Estimates, from a fitted model

For each compound: ML-estimated bandgap [electronvolts]; ML-estimated enthalpy of formation [eV per atom]; ML-estimated bulk modulus [GPa]; ML-estimated microhardness [GPa]; ML-estimated thermal conductivity [W/m·K]
Ga1 Na1 Se2, 2.93 -1.0 30.9 1.31 1.62
Cs0.8S0.2Au, 2.17 -0.53 22.0 0.88 1.25
B5 I1 O9 Sr2, 5.26 -2.8 60 5.1 2.40
K0.85H0.15SbSe2O8, 3.93 -1.2 27.3 2.32 1.87
Ga1 Li2 Na1 S3 (P-1), 3.66 -1.3 35.1 1.94 2.14
I3 In2 Na19 O23, 3.46 -1.6 64 2.27 2.23
SiC6As2H18Cl4, 4.83 -0.29 8.4 1.11 1.56
La1 Mn1 O8 Tm3, 2.14 -3.5 163 10.0 1.62